Machine-learning estimates, not calculations

{"formula": "α-quartz SiO2", "case": "nearest-neighbour pair of the Sc_Si substitutional defect and one F atom in place of a host O atom", "xc": "surrogate HSE06", "binding energy (positive if they attract) (between neutral defects) [eV]": 6.53}
{"formula": "monoclinic ZrO2", "case": "vacancy left by a missing O atom paired with the P-on-O substitution at nearest-neighbour distance", "xc": "estimated HSE06", "binding energy (Fermi level at the host's own trapped hole's level) [eV]": -3.24}
{"formula": "Hf0.5Zr0.5O2 in hafnia's polar orthorhombic form, with Hf and Zr in alternate (001) planes", "case": "complex of W substituting for Hf and the Ta_Hf substitutional defect at nearest-neighbour separation", "xc": "ML-HSE06", "remark": "shallow levels aren't counted", "transition level for -4/-5 relative to the VBM [eV]": 5.39}
{"formula": "zinc-blende GaAs", "case": "Zn occupying one Ga site adjacent to the Nb-on-Ga substitution", "xc": "estimated HSE06", "binding energy evaluated at mid-gap [eV]": 0.34}
{"formula": "wurtzite GaN", "case": "C on Ga's site next to Hf on Ga's site", "xc": "estimated HSE06", "remark": "shallow levels aren't counted", "transition level above valence band (+1/0) [eV]": 3.02}
{"formula": "monoclinic HfO2", "case": "P(i) with charge +1", "xc": "ML-estimated r2SCAN", "long-range migration barrier [eV]": 2.15}
{"formula": "4H-SiC", "case": "substitutional Cd on the Si site adjacent to interstitial C", "xc": "ML-HSE06", "remark": "shallow levels aren't counted", "transition level above valence band (0/-1) [eV]": 2.03}
{"formula": "litharge-type SnO", "case": "Li_Sn-P_O complex", "xc": "ML-predicted HSE06", "binding energy (attraction positive) for Li_Sn(-1) + P_O(-1) + h⁺ → Li_Sn–P_O(-1) [eV]": 0.38}